These calculated values have been blurred a little, so none is exact.

For R-3m LiCoO2(10-14) on F-43m BN(110), the approximate r²SCAN+rVV10 with HSE06 band edges conduction band offset ΔEc (positive if lower in the substrate) is about -1.27 eV.
Going by approximate r²SCAN+rVV10 with HSE06 band edges, the conduction band offset ΔEc (positive if lower in the substrate) for a film of hexagonal AlN(10-10) on hexagonal BN(0001) should be about -0.02 eV.
Question: For a film of palmierite-type Ba3V2O8(0001) on hexagonal Al5C3N(0001), what is the conduction band offset ΔEc (positive if lower in the substrate) in approximate r²SCAN+rVV10 with HSE06 band edges? Answer: -0.45 eV.
In the case of Amm2 KNbO3(010) on P21/c Pb2O3(100), the conduction band offset ΔEc (positive if lower in the substrate) from approximate r²SCAN+rVV10 with HSE06 band edges is about -0.1 eV.
Method: approximate r²SCAN+rVV10 with HSE06 band edges; property: conduction band offset ΔEc (positive if lower in the substrate); structure: a film of high-temperature hexagonal BaAl2O4(0001) on rhombohedral Sb2Te3(0001); value: about 3.38 eV.
The approximate r²SCAN+rVV10 with HSE06 band edges prediction for the conduction band offset ΔEc (positive if lower in the substrate) of a film of cubic CaSe(100) on cubic RuSi(100) is about 0.9 eV.
For a film of cubic antiperovskite Sr3BiN(110) on tetragonal HgCdTe2(112) [zincblende (110)], the conduction band offset ΔEc (positive if lower in the substrate) expected from approximate r²SCAN+rVV10 with HSE06 band edges is 1.66 eV.
Result for a film of tetragonal CuGaTe2(110) on orthorhombic BaZnF4(010), approximate r²SCAN+rVV10 with HSE06 band edges level, conduction band offset ΔEc (positive if lower in the substrate): about -0.9 eV.
